Output of a DFT surrogate for real and hypothetical materials (not simulated directly):

With ML-DFT (r2SCAN), we obtain for BaHf4(PO4)6 (space group R-3) (300 K) an isotopically pure lattice thermal conductivity of 1.09 W/(m K).